Machine-learning estimates, not calculations

formula & theory & remark & work of separation [J/m²] \\
\hline
Au(111) on CaTiO3(100) (orthorhombic perovskite structure) & surrogate r²SCAN+rVV10 & this method failed a lab check: a work of adhesion's change between two substrates & 0.65 \\
tetragonal Sn(110) on cubic Laves phase PrMg2(111) & surrogate r²SCAN+rVV10 & - & 2.23 \\
C11b TaNi2(001) on B1 LiF(100) & surrogate r²SCAN+rVV10 & this method failed a lab check: work of separation & 0.48 \\
tetragonal NbAs(103) on monoclinic CoGe(001) & surrogate r²SCAN+rVV10 & - & 2.74 \\
tetragonal Zr2Si(001) on orthorhombic Ba2ZnAs2(010) & surrogate r²SCAN+rVV10 & this method failed a lab check: work of separation & 1.67 \\
L12 PaIr3(100) on trigonal CaZn2As2(10-11) & surrogate r²SCAN+rVV10 & this method failed a lab check: work of separation & 2.48 \\
413 MAX phase AlTi4N3(0001) on orthorhombic YGe3(001) & surrogate r²SCAN+rVV10 & - & 3.52 \\
anti-ThCr2Si2-type Gd2BiO2(001) on hexagonal Co(10-10) & surrogate r²SCAN+rVV10 & - & 2.97 \\
hexagonal Ti2InN(0001) on monoclinic SrAl4O7(100) & surrogate r²SCAN+rVV10 & this method failed a lab check: work of separation & 1.99 \\
cubic Si(100) on orthorhombic SrZrO3(010) & surrogate r²SCAN+rVV10 & - & 1.41 \\
trigonal TiSe2(0001) on SiC(110) [F-43m] & surrogate r²SCAN+rVV10 & this method failed a lab check: work of separation & 0.46 \\
I4/mcm RbN3(100) on R-3m Bi2Se3(0001) & surrogate r²SCAN+rVV10 & - & 0.23 \\
P-3m1 La2O3(0001) on Pn-3m Cu2O(111) & surrogate r²SCAN+rVV10 & - & 1.34 \\
face-centered cubic Ac(110) on body-centered cubic Mo(110) & surrogate r²SCAN+rVV10 & - & 2.51 \\
hexagonal Cd(0001) on hexagonal Ru7B3(0001) & surrogate r²SCAN+rVV10 & - & 2.93 \\
half-Heusler ZrCoBi(110) on cubic Xe(110) & surrogate r²SCAN+rVV10 & - & 0.25 \\
tetragonal NbP(101) on body-centered cubic Mo(100) & surrogate r²SCAN+rVV10 & - & 4.73 \\
orthorhombic HfTe5(010) on α-CaF2(111) & surrogate r²SCAN+rVV10 & this method failed a lab check: work of separation & 0.19 \\
cubic VN(100) on cubic Mg3NF3(100) & surrogate r²SCAN+rVV10 & this method failed a lab check: work of separation & 2.37 \\
fcc Cu(110) on orthorhombic NaAlF4(010) & surrogate r²SCAN+rVV10 & this method failed a lab check: work of separation & 0.53 \\
hexagonal CaIn2P2(10-10) on orthorhombic BaMgF4(010) & surrogate r²SCAN+rVV10 & - & 0.42 \\
rhombohedral NaTmS2(0001) on hexagonal CdSe(11-20) & surrogate r²SCAN+rVV10 & - & 0.39 \\
body-centered cubic W(100) on tetragonal W2B(001) & surrogate r²SCAN+rVV10 & - & 6.18 \\
β-Co(100) on cubic Xe(111) & surrogate r²SCAN+rVV10 & this method failed a lab check: work of separation & 0.16 \\
trigonal SrGeTeO6(11-20) on orthorhombic InGaN2(100) [wurtzite (11-20)] & surrogate r²SCAN+rVV10 & - & 1.65 \\
tetragonal InBi(102) on cubic ZrO2(110) & surrogate r²SCAN+rVV10 & this method failed a lab check: work of separation & 0.62 \\
hexagonal NbB2(11-20) on face-centered cubic Pt(111) & surrogate r²SCAN+rVV10 & - & 4.87 \\
cubic YH2(110) on tetragonal CuGaS2(110) & surrogate r²SCAN+rVV10 & this method failed a lab check: work of separation & 1.8 \\
R3c BiFeO3(11-20) on Pnma CaSnO3(001) & surrogate r²SCAN+rVV10 & - & 3.02 \\
I4/mmm SrGa4(112) on Pnma ZrPtGe(100) & surrogate r²SCAN+rVV10 & - & 2.57 \\
cubic TiN(100) on anti-K2NiF4-type Ca4P2O(001) & surrogate r²SCAN+rVV10 & this method failed a lab check: work of separation & 0.78 \\
P63/mmc MoTe2(0001) on P-62m NaO(10-10) & surrogate r²SCAN+rVV10 & - & 0.43 \\